Machine-learning estimates, not calculations

{"compound": "β-Ga2O3", "system": "diffusion of interstitial He, net charge 0", "method": "ML-estimated r²SCAN", "migration barrier [eV]": 0.54}
{"compound": "orthorhombic YF3", "system": "diffusion of the As_F-V_F complex, singly negative", "method": "ML-predicted HSE", "migration barrier [eV]": 1.38}
{"compound": "anatase TiO2", "space_group": "I41/amd", "system": "As on O's site next to Mo on Ti's site", "method": "estimated HSE", "binding energy (positive if they attract) (As_O(+6) + Mo_Ti(+2) → As_O–Mo_Ti(+8)) [eV]": -1.23}
{"compound": "Si", "system": "Na–Sb complex (Na_i–Sb_Si)", "method": "ML-predicted HSE", "binding energy (positive if they attract) (Sb_Si(+1) + Na_i(+1) → Sb_Si–Na_i(+2)) [eV]": -0.39}
{"compound": "α-BeO", "system": "Ti–Nb complex (TiBe–NbBe)", "method": "ML-HSE", "binding energy (positive if they attract) (Nb_Be(+1) + Ti_Be(+2) → Nb_Be–Ti_Be(+3)) [eV]": -1.03}
{"compound": "HfZrO4", "space_group": "No. 7", "system": "Te–Si complex (TeO–SiHf), alloy with ordered site occupancy", "method": "ML-estimated HSE", "binding energy (positive if they attract) (between neutral defects) [eV]": 1.88}
{"compound": "GaN", "system": "Y–Mn complex (YGa–MnGa)", "method": "estimated HSE", "binding energy (positive if they attract) (Mn_Ga(-1) + Y_Ga(0) → Mn_Ga–Y_Ga(-1)) [eV]": 0.08}
{"compound": "bixbyite In2O3", "space_group": "Ia-3", "system": "Na on In's site next to Zn on In's site", "method": "estimated HSE", "binding energy (positive if they attract) (Na_In(-1) + Zn_In(-1) → Na_In–Zn_In(-2)) [eV]": 0.26}
{"compound": "ZnO", "system": "vacancy–Hf complex (VO–HfZn)", "method": "surrogate HSE", "remark": "shallow levels aren't counted", "transition level above valence band (+4/+2) [eV]": 0.87}
{"compound": "rocksalt TiC", "system": "vacancy-mediated vanadium diffusion on the Ti sublattice", "method": "ML-predicted r²SCAN", "migration barrier [eV]": 4.67}
{"compound": "monoclinic ZrO2", "space_group": "P21/c", "system": "P on Zr's site next to a vacancy of O", "method": "ML-estimated HSE", "binding energy (positive if they attract) (P_Zr(-3) + v_O(0) → P_Zr–v_O(-3)) [eV]": 1.44}
{"compound": "alpha-quartz SiO2", "space_group": "No. 154", "system": "Na–Mg complex (NaSi–MgSi)", "method": "surrogate HSE", "binding energy (positive if they attract) (Mg_Si(0) + Na_Si(0) → Mg_Si–Na_Si(0)) [eV]": 4.11}
{"compound": "β-Si3N4", "space_group": "No. 176", "system": "vacancy–P complex (VSi–PN)", "method": "surrogate HSE", "binding energy (positive if they attract) (P_N(+1) + v_Si(0) → P_N–v_Si(+1)) [eV]": 6.86}
{"compound": "baddeleyite-type HfO2", "system": "vacancy–Lu complex (VHf–LuHf)", "method": "ML-HSE", "binding energy (positive if they attract) (Lu_Hf(-1) + v_Hf(+1) → Lu_Hf–v_Hf(0)) [eV]": 0.6}
{"compound": "Ge", "system": "Zn–vacancy pair (VGe–ZnGe)", "method": "ML-estimated HSE", "binding energy (positive if they attract) (Zn_Ge(-2) + v_Ge(0) → Zn_Ge–v_Ge(-2)) [eV]": 0.99}
{"compound": "cubic diamond (C)", "system": "N–Mg complex (N_i–Mg_C)", "method": "ML-estimated HSE", "remark": "shallow levels aren't counted", "transition level below conduction band (-1/-2) [eV]": 0.23}
{"compound": "2H-MoS2", "space_group": "P63/mmc", "system": "Zr on Mo's site next to interstitial C", "method": "ML-HSE", "binding energy (positive if they attract) (between neutral defects) [eV]": 3.38}
{"compound": "AlN", "system": "Sr–Be complex (SrAl–BeAl)", "method": "estimated HSE", "remark": "shallow levels aren't counted", "transition level below conduction band (+2/+1) [eV]": 5.59}
{"compound": "InGaZnO4", "space_group": "P2/m", "system": "Al on Ga's site next to P on In's site, an ordered alloy", "method": "surrogate HSE", "binding energy (positive if they attract) (Al_Ga(0) + P_In(+2) → Al_Ga–P_In(+2)) [eV]": 0.08}
{"compound": "4H-SiC", "system": "O–Bi complex (OC–BiC)", "method": "ML-estimated HSE", "binding energy (positive if they attract) (Bi_C(+1) + O_C(0) → Bi_C–O_C(+1)) [eV]": 1.6}
{"compound": "hexagonal BN", "system": "K–N complex (K_i–N_B)", "method": "ML-estimated HSE", "remark": "shallow levels aren't counted", "transition level below conduction band (0/-1) [eV]": 0.9}
{"compound": "ordered zincblende SiGe", "system": "diffusion of interstitial Ni, doubly positive", "method": "ML-HSE", "migration barrier [eV]": 0.74}
{"compound": "bixbyite Sc2O3", "system": "vacancy–Be complex (VSc–BeSc)", "method": "ML-predicted HSE", "binding energy (positive if they attract) (Fermi level at the conduction band's bottom) [eV]": -0.3}
{"compound": "ZrSiO4", "space_group": "I41/amd", "system": "Lu on Zr's site next to interstitial N", "method": "ML-estimated HSE", "binding energy (positive if they attract) (Lu_Zr(-1) + N_i(+3) → Lu_Zr–N_i(+2)) [eV]": 1.58}
{"compound": "sapphire (Al2O3)", "system": "Cu–Sn complex (Cu_i–Sn_Al)", "method": "ML-estimated HSE", "binding energy (positive if they attract) (Sn_Al(+1) + Cu_i(+2) → Sn_Al–Cu_i(+3)) [eV]": -0.9}
{"compound": "zinc-blende ZnSe", "space_group": "F-43m", "system": "B on Zn's site next to Na on Zn's site", "method": "estimated HSE", "binding energy (positive if they attract) (between neutral defects) [eV]": 3.08}
{"compound": "A-type La2O3", "system": "Y–S complex (YLa–SO)", "method": "ML-predicted HSE", "binding energy (positive if they attract) (S_O(+6) + Y_La(0) → S_O–Y_La(+6)) [eV]": 0.62}
{"compound": "GaP", "system": "diffusion of interstitial Mo, singly positive", "method": "estimated HSE", "migration barrier [eV]": 1.15}
{"compound": "MgO", "space_group": "Fm-3m", "system": "Ba on Mg's site next to Lu on Mg's site", "method": "surrogate HSE", "binding energy (positive if they attract) (between neutral defects) [eV]": 0.15}
{"compound": "alpha-quartz GeO2", "system": "I–Hf complex (IO–HfGe)", "method": "ML-HSE", "binding energy (positive if they attract) (Hf_Ge(+1) + I_O(+2) → Hf_Ge–I_O(+3)) [eV]": 1.05}
{"compound": "bixbyite Y2O3", "system": "diffusion of the Sr_Y-V_Y complex, net charge -4", "method": "ML-estimated r²SCAN", "migration barrier [eV]": 2.64}
{"compound": "tetragonal rutile SnO2", "system": "Y–Li complex (YSn–LiSn)", "method": "surrogate HSE", "remark": "shallow levels aren't counted", "transition level above valence band (0/-1) [eV]": 1.24}